We used a machine-learned model to estimate what the named method would give for every value below; these are not calculations or measurements. Some random noise has been added.

Applied to the LaGe (relaxed from COD 7222537)/Ge(110) heterointerface hosting Se at a site normally held by Ge (remark: an idealized interface), surrogate r2SCAN gives the segregation energy (best interface site versus semiconductor bulk, negative values favour pile-up) as -3.4 eV.
[surrogate HSE06] The total binding energy (fully separated minus clustered, neutral charge states throughout) for a vacancy whose nearest neighbours include two N and two B in diamond-cubic Ge (Fd-3m) is about 3.67 eV.
This section concerns Sr(111)/N-ended ε-Fe2N-structured Ta2N(-12-11) with 4.9e14 atoms/cm² of C between film and substrate (remark: this method has passed no lab check, and failed one on pairs that react), whose work of separation in surrogate r²SCAN+rVV10 is about 1.8 J m⁻².
For Sb(0001) deposited over 5.5 atoms of S per square nanometre on Ta-ended ε-Fe2N-structured Ta2N(0001) (remark: not checked against measurements), the surrogate r2SCAN relaxed adhesion energy (work per area to split the interface, minimized over which surface keeps the impurity) is 0.4 J m⁻².
For one Ta atom in an interstitial position at the buried interface of MgY (relaxed from COD 1539461)-covered SiGe(001) (remark: an idealized interface), we find the surrogate r2SCAN bulk-to-interface segregation energy to be -1.2 eV.
Evaluating the segregation energy per dopant atom for the NiAs2/Si(001) heterointerface hosting one Zn atom in an interstitial position (remark: an idealized interface) with surrogate r2SCAN gives -2.46 eV.
Using surrogate r2SCAN, we find that the work of separation after relaxation for MnP-structured PdSi(111) coated with Au(111), with 1.4e15 Cr atoms per square centimetre at the boundary (remark: not checked against measurements) is 2.7 J m⁻².
Surrogate r2SCAN puts the segregation energy (dopant energy at the best interface site minus that inside the semiconductor) for an interstitial Li atom placed at the Pd2As (relaxed from COD 9012381)-on-Si(001) interface (remark: an idealized interface) at about -0.9 eV.
The surrogate HSE06 result for the binding energy (positive if they attract) (between neutral defects) of a nickel interstitial defect neighboring a molybdenum-site vacancy (Niᵢ–V_Mo) in molybdenite (MoS₂) (P6₃/mmc) is 3.1 eV.
Surrogate HSE06 | a monovacancy with two S substituted in its first shell in Si-I | overall cluster binding energy (all species neutral, positive when more stable than the fully separated parts) | 6.1 eV
In surrogate HSE06, the binding energy E$_{b}$ (energy released on pairing) for neutral defects associated with a complex of platinum in an interstitial position and sulfur substituting for oxygen in quartz (SiO$_{2}$) (P3$_{2}$21) is 0.74 eV.
Going by surrogate HSE06, the pairing energy (neutral pair from neutral constituents, positive = bound) for a silicon–oxygen divacancy in ZrSiO4 (I41/amd) should be about 7.66 eV.
